Surrogate-model predictions

ML-HSE06 predicts that the 1NN complex of N at a site normally held by Si with the Cr-on-Si substitution in 4H-SiC (remark: shallow levels aren't counted) has a transition level above valence band (+2/+1) of 0.02 eV.